- Ag(111) on GeO2(100) (rutile type): ML-r2SCAN+rVV10 with HSE06 band edges electron injection barrier -0.31 eV
- Cd(0001) on InTaO4(010) (wolframite structure): ML-r2SCAN+rVV10 with HSE06 band edges electron injection barrier 1.85 eV
- Ru(0001) on thortveitite-type Y2Si2O7(111): ML-r2SCAN+rVV10 with HSE06 band edges electron injection barrier 2.48 eV
- Ag(001) on spinel-type ZnAl2O4(001): ML-r2SCAN+rVV10 with HSE06 band edges electron injection barrier 2.33 eV
- Pd(001) on scheelite-type BaWO4(001): ML-r2SCAN+rVV10 with HSE06 band edges electron injection barrier 2.56 eV
- Co(0001) on BaF2(111) (fluorite structure): ML-r2SCAN+rVV10 with HSE06 band edges electron injection barrier 3.29 eV
- Ni(111) on Ga2O3(100) (β-gallia type): ML-r2SCAN+rVV10 with HSE06 band edges electron injection barrier 0.59 eV
- Zn(0001) on scheelite-type LiYF4(112): ML-r2SCAN+rVV10 with HSE06 band edges electron injection barrier 3.82 eV
- Pb(111) on ZnF2(110) (rutile structure): ML-r2SCAN+rVV10 with HSE06 band edges electron injection barrier 0.63 eV
- Ru(0001) on rock salt-type LiF(001): ML-r2SCAN+rVV10 with HSE06 band edges electron injection barrier 6.47 eV
- V(110) on KBr(110) (rock salt structure): ML-r2SCAN+rVV10 with HSE06 band edges electron injection barrier 1.06 eV
- Ga(010) on Ca-ended CaSnO3(010) (orthorhombic perovskite structure): ML-r2SCAN+rVV10 with HSE06 band edges electron injection barrier 0.35 eV